Estimates, from a fitted model

VP₅ is described by an ML-estimated electron affinity χ of 4.59 eV.